Rough figures, taken from calculations and perturbed at random

wurtzite AlN [P63mc], zinc at an aluminum site beside lithium substituting for aluminum | approximate HSE06 | ε(0/-1) above the valence band maximum 1.15 eV
monoclinic HfO2 [P21/c], 1NN complex of the S_O substitutional defect with a vacancy on the O sublattice | approximate HSE06 (remark: a level of S_O–v_O may be missing) | ε(0/-2) measured down from the conduction band edge -0.01 eV